Estimates, from a fitted model

compound | ML-estimated longitudinal sound velocity [km/s]
SrBr1.9Cl0.1 3.3
In8Sb7P 3.8
ZrMoFe0.8Cu0.2 5.3